Estimated by a model fitted to DFT

monoclinic HfO2, Li on Hf's site next to Sc on Hf's site
functional: ML-predicted HSE06
energy released by the reaction Li_Hf(+1) + Sc_Hf(0) → Li_Hf–Sc_Hf(+1): 0.77 eV

wurtzite GaN (space group P63mc), Mo on Ga's site next to interstitial C
functional: estimated HSE06
binding energy (positive if they attract) (Mo_Ga(+1) + C_i(0) → Mo_Ga–C_i(+1)): 1.36 eV

alpha-Al2O3, complex of Si on the O site and substitutional Zn on the Al sublattice
functional: surrogate HSE06
binding energy (positive if they attract) (Si_O(+4) + Zn_Al(-1) → Si_O–Zn_Al(+3)): 3.18 eV

HfZrO4 (space group Pc), extra, interstitial fluorine atom beside an extra, interstitial cobalt atom, an ordered alloy
functional: ML-predicted HSE06
binding energy (positive if they attract) (Co_i(0) + F_i(-1) → Co_i–F_i(-1)): 0.32 eV

wurtzite AlN, 1NN complex of the Nb_Al substitutional defect with the Fe-on-Al substitution
functional: estimated HSE06
pair binding energy at total charge +1: 0.96 eV

wurtzite ZnO (space group P63mc), Al_Zn-K_Zn pair
functional: ML-predicted HSE06
energy released by the reaction Al_Zn(+1) + K_Zn(-1) → Al_Zn–K_Zn(0): 0.63 eV

4H-SiC, complex of substitutional bismuth on the carbon sublattice and chlorine in place of one carbon atom
functional: ML-HSE06
binding energy of the complex formed via Bi_C(-1) + Cl_C(0) → Bi_C–Cl_C(-1): 0.61 eV

diamond cubic Si (space group Fd-3m), vacancy of Si next to interstitial vanadium (V, which isn't a vacancy)
functional: estimated HSE
binding energy (positive if they attract) (v_Si(-1) + vanadium_i(+1) → v_Si–vanadium_i(0)): 2.79 eV